Machine-learning estimates, not calculations

1. rhombohedral LaAlO3, Zn_Al-Cl_i complex: estimated HSE06 (remark: shallow levels aren't counted) 0/-1 charge-state transition energy above the VBM 2.31 eV
2. HfZrO4 [Pc], S on O's site next to Ti on Hf's site, an ordered alloy: surrogate HSE06 pair binding energy (S_O(+2) + Ti_Hf(0) → S_O–Ti_Hf(+2)) 0.99 eV
3. germanium, mobile interstitial Ni carrying total charge +1: ML-estimated r2SCAN migration barrier 0.14 eV
4. beta-Ga2O3, Mo substituting for Ga and Ca occupying one Ga site side by side: ML-HSE06 complex binding energy, Ca_Ga(-1) + Mo_Ga(0) → Ca_Ga–Mo_Ga(-1) 0.06 eV
5. 2H-AlN, complex of substitutional Fe on the Al sublattice and an extra, interstitial Ni atom: estimated HSE06 binding energy of the complex formed via Fe_Al(0) + Ni_i(+1) → Fe_Al–Ni_i(+1) 0.53 eV
6. ZrSiO4 [I41/amd], Y_Zr substitution next to interstitial manganese: ML-HSE06 (remark: shallow levels aren't counted) transition level below conduction band (+1/0) 2.94 eV
7. m-HfO2, La substituting for Hf next to substitutional Se on the O site: ML-predicted HSE06 (remark: shallow levels aren't counted) transition level above valence band (+5/+3) 0.93 eV
8. 4H-SiC [P63mc], Ge on Si's site next to Mg on C's site: surrogate HSE06 (remark: shallow levels aren't counted) +1/0 level, VBM-referenced 1.03 eV
9. silicon, Li interstitial beside a C interstitial: ML-predicted HSE06 (remark: shallow levels aren't counted) ε(+1/0) − E_V 0.52 eV
10. zinc-blende SiGe, Al on Ge's site next to O on Si's site, an ordered alloy: ML-HSE06 binding energy of the pair in charge state +1 1.61 eV
11. zinc-blende AlAs, Mg substituting for Al next to a Sn_Al substitution: ML-predicted HSE06 E_B (neutral) 2.43 eV
12. bixbyite Sc2O3 [Ia-3], vanadium hopping between interstitial positions, charge state +3: surrogate r²SCAN migration barrier 1.68 eV
13. InP [F-43m], +6 state of W_i, zinc-blende: ML-HSE06 kinetic barrier to long-range diffusion 2.77 eV
14. β-Si3N4, nearest-neighbour configuration of the N_i defect and one P atom in place of a host Si atom: ML-estimated HSE06 binding energy (positive if they attract) (P_Si(+1) + N_i(0) → P_Si–N_i(+1)) 0.42 eV
15. tetragonal ZrO2, +3 state of Al(i): surrogate r2SCAN migration energy 2.11 eV
16. C [Fd-3m], O on C's site next to Se on C's site: ML-estimated HSE06 fixed-charge binding energy for O_C(0) + Se_C(0) → O_C–Se_C(0) 5.32 eV
17. alpha-BeO, one B atom in place of a host Be atom as a nearest neighbour of the Co interstitial: ML-HSE06 binding energy (Fermi level at mid-gap) -0.33 eV
18. α-Al2O3, 1NN complex of interstitial Na with Sr occupying one Al site: surrogate HSE06 pair binding energy (Sr_Al(-1) + Na_i(-1) → Sr_Al–Na_i(-2)) 0.29 eV
19. wurtzite ZnO, I-on-O substitution and Cr at an interstitial site side by side: ML-predicted HSE06 neutral complex dissociation energy 0.15 eV
20. orthorhombic Si2N2O, In on Si's site next to Li on Si's site: estimated HSE06 binding energy of the -4 complex -1.77 eV
21. CuAu-I ordered InGaAs2, complex of Ba in place of one In atom and a Si atom occupying an In site, an ordered alloy: ML-estimated HSE06 binding energy with pair and constituents neutral 1.12 eV
22. A-type La2O3, vacant oxygen site beside selenium replacing an oxygen atom: ML-estimated HSE06 (remark: shallow levels aren't counted) +2/+1 transition level relative to the CBM (downward) 1.34 eV
23. tetragonal SrTiO3, La at a site normally held by Ti next to substitutional Ba on the Ti site: ML-HSE06 E_B (neutral) 0.19 eV
24. wurtzite GaN, Cu_i-Ga_i pair: ML-predicted HSE06 (remark: shallow levels aren't counted) +2/0 charge-state transition energy above the VBM 2.7 eV